Output of a DFT surrogate for materials that may not exist (not simulated directly):

S3 Si1 Zr1 (C2/m)
functional: ML-DFT (r2SCAN)
C<sub>12</sub>: 21 GPa

Cl1 H11 O1 Se16 (P1)
functional: ML-r2SCAN+rVV10
C<sub>12</sub>: 7 GPa

OsRhBaSi2 (I-4m2)
functional: ML-DFT (r2SCAN)
C<sub>12</sub>: 73 GPa

Zr3NbCo2 (P4/mmm)
functional: ML-DFT (r2SCAN)
C<sub>12</sub>: 90 GPa

Dy3 Pd3 Si3 Tl5 Tm3 (Cmmm)
functional: ML-DFT (r2SCAN)
C<sub>12</sub>: 56 GPa

cesium cadmium titanium oxide Cs<sub>2</sub>CdTiO<sub>4</sub> (I-4)
functional: ML-DFT (r2SCAN)
C<sub>12</sub>: 35 GPa

La-Rh-Au-Zn compound LaRh<sub>2</sub>Au<sub>2</sub>Zn (Cmmm)
functional: ML-DFT (r2SCAN)
C<sub>12</sub>: 99 GPa

Zr2CuAl3 (R-3m)
functional: ML-DFT (r2SCAN)
C<sub>12</sub>: 64 GPa

Ge1 In1 Nb12 Sn1 Sr1 (Pm-3)
functional: ML-DFT (r2SCAN)
C<sub>12</sub>: 100 GPa

francium silver oxide FrAgO (Cmcm)
functional: ML-r2SCAN+rVV10
C<sub>12</sub>: 21 GPa

ZrGdSr2O6 (P21/c)
functional: ML-DFT (r2SCAN)
C<sub>12</sub>: 96 GPa

Ir-Ni-Zn compound IrNi<sub>2</sub>Zn<sub>5</sub> (I4/mmm)
functional: ML-DFT (r2SCAN)
C<sub>12</sub>: 118 GPa

La-Ru-Al compound LaRu<sub>2</sub>Al<sub>4</sub> (P4<sub>2</sub>/mnm)
functional: ML-DFT (r2SCAN)
C<sub>12</sub>: 99 GPa

Ca4 Fe3 Lu1 O12 (C2)
functional: ML-r2SCAN+U
C<sub>12</sub>: 99 GPa

cobalt arsenide CoAs (P6<sub>3</sub>/mmc)
functional: ML-DFT (r2SCAN)
C<sub>12</sub>: 112 GPa

Ba3 In2 S2 Se6 Sr2 (C2/m)
functional: ML-r2SCAN+rVV10
C<sub>12</sub>: 24 GPa

Zr-Ni-Al compound ZrNi<sub>6</sub>Al<sub>6</sub> (Immm)
functional: ML-DFT (r2SCAN)
C<sub>12</sub>: 82 GPa

scandium calcium nitride ScCaN<sub>2</sub> (C2/m)
functional: ML-DFT (r2SCAN)
C<sub>12</sub>: 61 GPa

scandium iron copper oxide Sc<sub>3</sub>Fe<sub>2</sub>Cu<sub>5</sub>O<sub>15</sub> (R-3c)
functional: ML-DFT (r2SCAN)
C<sub>12</sub>: 145 GPa

As1 Ca1 La1 S1 (R3m)
functional: ML-r2SCAN+rVV10
C<sub>12</sub>: 35 GPa

C<sub>10</sub>H<sub>6</sub>CuN<sub>4</sub>NiO<sub>4</sub> (P4<sub>2</sub>/mmc)
functional: ML-r2SCAN+rVV10
C<sub>12</sub>: 23 GPa

CaBiCuS3 (P21/m)
functional: ML-r2SCAN+rVV10
C<sub>12</sub>: 37 GPa

calcium gold iridium boride CaAuIrB<sub>2</sub> (P3<sub>2</sub>21)
functional: ML-DFT (r2SCAN)
C<sub>12</sub>: 95 GPa

Ag4 Ir6 Rh5 Si10 (P4)
functional: ML-DFT (r2SCAN)
C<sub>12</sub>: 146 GPa

Pt6AgSn (P4/mmm)
functional: ML-DFT (r2SCAN)
C<sub>12</sub>: 196 GPa

Au2 Bi3 Ga6 In9 Rh20 (P-62m)
functional: ML-DFT (r2SCAN)
C<sub>12</sub>: 117 GPa

Hf2TaSc (P4/mmm)
functional: ML-DFT (r2SCAN)
C<sub>12</sub>: 71 GPa

strontium palladium gold germanide Sr<sub>2</sub>Pd<sub>4</sub>AuGe<sub>3</sub> (P-4m2)
functional: ML-DFT (r2SCAN)
C<sub>12</sub>: 62 GPa

cobalt cesium silicide CoCs<sub>2</sub>Si<sub>17</sub> (Fd-3m)
functional: ML-DFT (r2SCAN)
C<sub>12</sub>: 44 GPa

O4 Pt4 Si1 V3 (P3m1)
functional: ML-DFT (r2SCAN)
C<sub>12</sub>: 149 GPa

magnesium zirconium silicide MgZr<sub>4</sub>Si<sub>5</sub> (P4/mmm)
functional: ML-DFT (r2SCAN)
C<sub>12</sub>: 82 GPa

HfTi3Ta2 (P4mm)
functional: ML-DFT (r2SCAN)
C<sub>12</sub>: 92 GPa